Estimated by a model fitted to DFT

{"compound": "3C-SiC", "system": "B–In complex (B_Si–In_Si)", "method": "ML-predicted HSE", "binding energy (positive if they attract) (between neutral defects) [eV]": 0.8}
{"compound": "cubic Sc2O3", "space_group": "No. 206", "system": "B–K complex (B_Sc–K_i)", "method": "ML-HSE", "binding energy (positive if they attract) (between neutral defects) [eV]": 1.44}
{"compound": "zinc-blende AlAs", "space_group": "F-43m", "system": "Cd on Al's site next to Zn on Al's site", "method": "surrogate HSE", "binding energy (positive if they attract) (between neutral defects) [eV]": -0.05}
{"compound": "Si", "system": "Cu at an interstitial site next to vanadium at an interstitial site", "method": "ML-predicted HSE", "binding energy (positive if they attract) (between neutral defects) [eV]": 0.93}
{"compound": "sapphire (Al2O3)", "system": "Be–N complex (Be_Al–N_i)", "method": "ML-HSE", "binding energy (positive if they attract) (Be_Al(-1) + N_i(-1) → Be_Al–N_i(-2)) [eV]": -0.2}
{"compound": "2H-WSe2", "system": "Be–Nb complex (Be_W–Nb_W)", "method": "ML-HSE", "binding energy (positive if they attract) (Fermi level at the conduction band's bottom) [eV]": -1.31}
{"compound": "bixbyite In2O3", "space_group": "No. 206", "system": "Sn–Na complex (Sn_In–Na_i)", "method": "estimated HSE", "binding energy (positive if they attract) (Fermi level at mid-gap) [eV]": -0.34}
{"compound": "tungstenite (WS2)", "space_group": "No. 194", "system": "Ga–Nb complex (Ga_W–Nb_W)", "method": "ML-predicted HSE", "binding energy (positive if they attract) (between neutral defects) [eV]": 0.13}
{"compound": "zircon-type HfSiO4", "system": "Be–P complex (Be_Si–P_O)", "method": "surrogate HSE", "binding energy (positive if they attract) (Be_Si(-2) + P_O(-1) → Be_Si–P_O(-3)) [eV]": -0.96}
{"compound": "monoclinic HfO2", "space_group": "P21/c", "system": "Ti on Hf's site next to interstitial Cu", "method": "ML-predicted HSE", "binding energy (positive if they attract) (Fermi level at the conduction band's bottom) [eV]": -0.08}
{"compound": "C", "space_group": "Fd-3m", "system": "S on C's site next to interstitial K", "method": "surrogate HSE", "binding energy (positive if they attract) (S_C(+2) + K_i(+1) → S_C–K_i(+3)) [eV]": -2.25}
{"compound": "GaN", "system": "F–N complex (F_N–N_i)", "method": "estimated HSE", "binding energy (positive if they attract) (F_N(+2) + N_i(-1) → F_N–N_i(+1)) [eV]": 3.03}
{"compound": "cubic Cu2O", "space_group": "No. 224", "system": "Zr–Fe complex (Zr_Cu–Fe_i)", "method": "surrogate HSE", "binding energy (positive if they attract) (between neutral defects) [eV]": 0.81}
{"compound": "α-quartz GeO2", "system": "Nb–Y complex (Nb_Ge–Y_Ge)", "method": "ML-predicted HSE", "binding energy (positive if they attract) (Nb_Ge(+1) + Y_Ge(0) → Nb_Ge–Y_Ge(+1)) [eV]": 0.61}
{"compound": "tetragonal SrTiO3", "space_group": "I4/mcm", "system": "B on Ti's site next to Sc on Sr's site", "method": "ML-estimated HSE", "binding energy (positive if they attract) (between neutral defects) [eV]": 2.81}
{"compound": "GaAs", "system": "Cu–Na complex (Cu_i–Na_i)", "method": "surrogate HSE", "binding energy (positive if they attract) (Fermi level at mid-gap) [eV]": -0.13}
{"compound": "beta-Si3N4", "space_group": "No. 176", "system": "C–Ta complex (C_Si–Ta_Si)", "method": "ML-HSE", "binding energy (positive if they attract) (between neutral defects) [eV]": 1.39}
{"compound": "MgO", "space_group": "Fm-3m", "system": "Na on Mg's site next to interstitial F", "method": "estimated HSE", "binding energy (positive if they attract) (Na_Mg(0) + F_i(+1) → Na_Mg–F_i(+1)) [eV]": 0.91}
{"compound": "InP", "system": "P–Cu complex (P_In–Cu_i)", "method": "ML-predicted HSE", "binding energy (positive if they attract) (P_In(0) + Cu_i(+1) → P_In–Cu_i(+1)) [eV]": 0.72}
{"compound": "AlN", "system": "C–Na complex (C_Al–Na_i)", "method": "ML-HSE", "binding energy (positive if they attract) (C_Al(-2) + Na_i(+1) → C_Al–Na_i(-1)) [eV]": 2.59}
{"compound": "hexagonal BN", "system": "Ta–Ta complex (Ta_B–Ta_B)", "method": "estimated HSE", "binding energy (positive if they attract) (Ta_B(+2) + Ta_B(+2) → Ta_B–Ta_B(+4)) [eV]": -1.94}
{"compound": "quartz (SiO2)", "space_group": "No. 154", "system": "Be–N complex (Be_i–N_i)", "method": "ML-predicted HSE", "binding energy (positive if they attract) (Be_i(0) + N_i(-1) → Be_i–N_i(-1)) [eV]": 0.92}
{"compound": "zircon-type ZrSiO4", "system": "Ag–Zn complex (Ag_Si–Zn_Si)", "method": "ML-HSE", "binding energy (positive if they attract) (Ag_Si(-1) + Zn_Si(-1) → Ag_Si–Zn_Si(-2)) [eV]": 0.42}
{"compound": "hexagonal La2O3", "system": "As–Zr complex (As_La–Zr_La)", "method": "ML-HSE", "binding energy (positive if they attract) (Fermi level at the conduction band's bottom) [eV]": 0.45}